## junction between In0.375Ga0.625As0.8125Sb0.1875 and In0.3125Al0.625Ga0.0625As0.9375P0.0625, (001) orientation, at the in-plane lattice constant of InP
ML-HSE06+SOC results
remark: this method failed a lab check
valence band offset of the first layer with respect to the second layer: 0.49 eV